According to ML-r²SCAN+rVV10, TiN(001) on ZrO2(111) (baddeleyite structure) (remark: this method failed a lab check) has an interfacial work of separation of 1.09 J/m2. At the ML-DFT-r2SCAN level, Zr5CuAs3 in P63/mcm (remark: without LO-TO splitting) shows a maximum zone-center phonon frequency (no LO-TO splitting) of 278 1/cm. At the ML-r²SCAN+rVV10 level, Ba3Sr3Sn6BiP2 in Imm2 shows a predicted band gap of 0.00 eV. At the ML-DFT-HSE06 level, a (110) slab of Sr3Lu4O9 in C2/c (from the bulk band edges) shows an ionisation energy of 5.28 eV. According to ML-DFT-r2SCAN, cesium metaphosphate in P-1 has a high-frequency dielectric constant ε_∞ of 2.40. At the ML-r²SCAN+rVV10 level, non-crystalline AlInTe (atomic ratio Al:In:Te = 41:8:51) (remark: a learned potential made the glass) shows an energy of formation ΔE_f of -0.41 eV per atom. According to ML-r²SCAN+rVV10, non-crystalline SiN:H (45 at.% Si, 16 at.% N and 39 at.% H, mass density 1.936 g cm⁻³) (remark: a learned potential made the glass) has an energy of formation ΔE_f of -0.19 eV per atom. At the ML-DFT-HSE06 level, Ac2CdB10O19 in C2 shows a predicted band gap of 6.51 eV. According to ML-r²SCAN+rVV10, monolayer SnS on Pd(111) has a work of separation without relaxation of 2.01 J/m2. At the ML-r²SCAN+rVV10 level, dilute-limit Co incorporation in tin in R-3m shows a solution enthalpy referenced to the pure solute element of 1.89 eV. At the ML-r²SCAN+U level, V5Mo2O19 in Pm shows an electron effective mass m* of 2.63 m₀. At the ML model of a learned potential level, amorphous As37Ge18Te24Sb21 shows a mass density of 5.40 g/cm3.